Task: estimate the ML-r2SCAN with HSE06 band edges result for the WIr/β-Ga2O3(010) interface (remark: this method failed a lab check).
Answer: electron barrier 0.58 eV

Q: What does ML-r2SCAN with HSE06 band edges give for the Ti3Ga/ZnO(10-10) interface (remark: this method failed a lab check)?
A: The electron barrier is -0.30 eV.